Neural-network predictions for known or invented materials (not first-principles results).

ML-r2SCAN run on Al4PPt3Rh8Zn12 (P4mm) finished: interband imaginary permittivity ε″ at 5 eV = 7.87
ML-r2SCAN run on Ge4NiPd3 (P21/m) finished: interband imaginary permittivity ε″ at 5 eV = 9.7
ML-r2SCAN run on Pd3Sc5 (P63/mcm) finished: interband imaginary permittivity ε″ at 5 eV = 8.36
ML-r2SCAN run on MgRu7Ti6 (R-3) finished: interband imaginary permittivity ε″ at 5 eV = 12.9